# Approximate values from a learned model for real and hypothetical materials (not simulated directly)

## CaIn<sub>2</sub>Po<sub>4</sub> [P6/m]
ML-r²SCAN+rVV10 results
hole mass: 0.53 m_e

## Ni4B3 on Si(111)
ML-DFT (r2SCAN) results
interface energy: 0.48 J/m²

## Mg2Ni3Sn [R-3m], Ni migration by the interstitial mechanism, path: the easiest
ML-r²SCAN on a learned potential's paths results
migration barrier: 0.54 eV

## Li<sub>2</sub>MnZn<sub>4</sub>Si<sub>2</sub>GeS<sub>8</sub> [P-1]
ML-r²SCAN and r²SCAN+rVV10 results
static dielectric constant: 10.4

## film of Pt<sub>3</sub>Sn(111) on C-terminated WC(0001) (tungsten carbide type)
ML-r²SCAN+rVV10 results
remark: this method failed a lab check
work of separation: 3.85 J/m²

## lanthanum niobate (LaNbO<sub>4</sub>) [P2<sub>1</sub>/c], (0 0 1)-oriented surface, from the bulk band edges
ML-hybrid DFT (HSE06) results
ionization energy: 7.11 eV

## BaYPt<sub>2</sub>Ge<sub>2</sub> [P6<sub>3</sub>/mmc]
ML-DFT (r2SCAN) results
plasma frequency: 4.40 eV

## cubic NdTe(100) on top of cubic SiC<sub>2</sub>N<sub>4</sub>(100), fit 2
ML-r²SCAN+rVV10 results
remark: this method failed a lab check
work of separation: 1.25 J/m²